Calculated results with some random noise added

approximate HSE06 run on monoclinic HfO2 in P21/c, Sc on Hf's site next to Zr on Hf's site finished: binding energy (positive if they attract) (between neutral defects) = 0.12 eV
approximate HSE06 run on Si (silicon), gold substitutional neighboring the vanadium interstitial finished: binding energy (positive if they attract) (Au_Si(0) + vanadium_i(+1) → Au_Si–vanadium_i(+1)) = 1.29 eV
approximate HSE06 run on rutile germanium dioxide, (Sb_Ge + V_Ge) complex (remark: the host may rearrange around Sb_Ge–v_Ge(+3); a lower state of Sb_Ge–v_Ge(+3) may be missing; v_Ge(0) can rearrange into a lower defect; the host may rearrange around v_Ge(0); v_Ge can rearrange into a lower defect) finished: binding energy (positive if they attract) (Sb_Ge(+1) + v_Ge(0) + 2 h⁺ → Sb_Ge–v_Ge(+3)) = 1.58 eV
approximate HSE06 run on GaN (gallium nitride), (Sn_Ga + F_i) complex (remark: F_i can rearrange into a lower defect) finished: binding energy (positive if they attract) (Sn_Ga(+1) + F_i(-1) → Sn_Ga–F_i(0)) = 0.48 eV
approximate HSE06 run on 4H-silicon carbide, (Mg_Si + V_C) complex finished: binding energy (positive if they attract) (Fermi level at the valence band's top) = 1.59 eV
approximate HSE06 run on low quartz (silica), (F_O + Zr_Si) complex finished: binding energy (positive if they attract) (F_O(-1) + Zr_Si(0) → F_O–Zr_Si(-1)) = 1.08 eV
approximate HSE06 run on CdTe (cadmium telluride), (As_Te + Ga_Cd) complex finished: binding energy (positive if they attract) (As_Te(-1) + Ga_Cd(+1) → As_Te–Ga_Cd(0)) = 0.47 eV
approximate HSE06 run on C (carbon) in Fd-3m, (P_C + H_i) complex finished: binding energy (positive if they attract) (between neutral defects) = 3.21 eV
approximate HSE06 run on ordered Hf0.5Zr0.5O2 in Pc, (Sr_Hf + Y_Zr) complex, ordered arrangement of the alloy atoms finished: binding energy (positive if they attract) (Sr_Hf(0) + Y_Zr(-1) → Sr_Hf–Y_Zr(-1)) = 0.53 eV
approximate HSE06 run on wurtzite ZnO in P63mc, Cu on Zn's site next to F on O's site finished: binding energy (positive if they attract) (Cu_Zn(0) + F_O(+1) + e⁻ → Cu_Zn–F_O(0)) = 0.66 eV
approximate HSE06 run on monoclinic ZrO2 in P21/c, N on O's site next to Nb on Zr's site finished: binding energy (positive if they attract) (Fermi level at the conduction band's bottom) = 0.05 eV
approximate HSE06 run on rhombohedral lanthanum aluminate, (Hf_Al + Mg_Al) complex finished: binding energy (positive if they attract) (Fermi level at mid-gap) = -0.08 eV
approximate HSE06 run on AlN (aluminum nitride), (Ca_Al + V_N) complex finished: binding energy (positive if they attract) (Fermi level at the valence band's top) = 1.28 eV
approximate HSE06 run on monoclinic gallium oxide, (Li_Ga + H_i) complex (remark: the host may rearrange around Li_Ga–H_i(+2)) finished: binding energy (positive if they attract) (Fermi level at the host's own trapped hole's level) = 0.61 eV
approximate HSE06 run on bixbyite indium oxide, (Ga_In + Zn_In) complex finished: binding energy (positive if they attract) (Ga_In(0) + Zn_In(0) → Ga_In–Zn_In(0)) = 0 eV
approximate HSE06 run on sapphire (alumina), (F_O + Ge_Al) complex finished: binding energy (positive if they attract) (between neutral defects) = 4.45 eV